Neural-network predictions (not first-principles results)

With ML-r2SCAN+rVV10, we obtain for ordered Mg₀.₇₅Cd₀.₂₅Te [P4̄3m] a rigidity modulus of 13 GPa. With ML-r2SCAN+rVV10 with HSE06 band edges, we obtain for monolayer WSSe (Se side down) supported on Pd (111) (remark: this method failed a lab check) an electron injection barrier of 1.3 eV.